Neural-network predictions for real and hypothetical materials (not simulated directly)

Crystal, Space group, System, Functional, Result
CuFeSc₂O₆, "P2/m, no. 10", at a temperature of 300 K, ML-r2SCAN meta-GGA, four-phonon percentage of the total scattering rate of heat-carrying phonons 7.8
Y3InTe6, I41/amd, -, ML-r2SCAN meta-GGA, V/N 35.4 Å3/atom
AgHg₂ScTe₄, "I4̄2m, no. 121", -, ML-r²SCAN with spin–orbit coupling, electronic band gap at the r2SCAN+SOC level 0.74 eV
Y₃Ir₂Zn₄, "C2/m, no. 12", -, ML-r2SCAN meta-GGA, formation energy with SOC -0.58 eV per atom